Estimates, from a fitted model

For each compound: ML-estimated band-gap energy [eV]; ML-estimated enthalpy of formation [eV/atom]; ML-estimated mean atomic volume [Å³/atom]; ML-estimated thermal expansion coefficient [10⁻⁶/K]
Cl3ON0.99Sb0.01 is 3.04, -0.10, 21.9, 36
LiCd(BO2)3 is 4.74, -2.43, 10.10, 14
KNaGe2O5 is 4.79, -2.06, 14.90, 15
Bi2Te2.84Se0.16 is 0.19, -0.17, 33.5, 15
Li0.8Na1.2CrO4 is 2.51, -2.02, 13.25, 24
tetragonal K0.1Na0.9MgP (P4/nmm) is 1.87, -0.77, 22.0, 22
Rb2SiAs4O13 is 4.86, -1.85, 14.60, 11
Ba0.99Gd0.01Al2O4 is 6.50, -3.46, 14.91, 7.7
CaIn0.58O3W0.42 is 3.42, -2.66, 12.43, 10
In0.1Al0.9As is 2.22, -0.55, 23.1, 4.6
SnTe0.5S0.5 is 0.65, -0.39, 28.0, 16
Na1.62Li0.38Si2O5 is 6.80, -2.87, 12.75, 14
Cu2GeSe2.36S0.64 is 1.11, -0.31, 20.9, 10
monoclinic Ba2Ga2Se5 (P21) is 2.47, -1.52, 28.9, 13
NaGaSe2 is 2.93, -1.02, 24.2, 21
CaEu2PtO5 is 1.81, -2.76, 13.26, 9